Estimated by a model fitted to DFT

ML-r2SCAN+rVV10 predicts that Pm-3m SmRh(111) on P-62m Pd2Si(0001) has an ideal work of separation (W_sep) of 3.1 J/m^2. ML-r2SCAN+rVV10 predicts that Mg (10-11) covered by tetragonal MoO2 (101) has an ideal work of separation (W_sep) of 2.1 J/m^2. ML-r2SCAN+rVV10 predicts that SnSb2Te4 (0001) covered by Li (110) (remark: this method failed a lab check: work of separation) has an ideal work of separation (W_sep) of 1.7 J/m^2. ML-r2SCAN+rVV10 predicts that Ni (100) covered by Nb5Ge3 (211) has an ideal work of separation (W_sep) of 4.2 J/m^2.